Machine-learning estimates, not calculations

According to ML-estimated r2SCAN, Co interstitial with charge +2 in Al2O3 (space group R-3c) (corundum) has a hopping barrier for long-range diffusion of 3.19 eV.
At the surrogate HSE06 level, interstitial Sc atoms carrying total charge +3 in GaN (space group P63mc) (wurtzite) shows a kinetic barrier to long-range diffusion of 1.7 eV.